orthorhombic ZrV2B4 (Immm) by ML-DFT (r2SCAN) → plasmonic FOM (−Re ε/Im ε) at 633 nm 0.0
cubic Mn3Os (Pm-3n) by ML-DFT (r2SCAN) → plasmonic FOM (−Re ε/Im ε) at 633 nm 0.0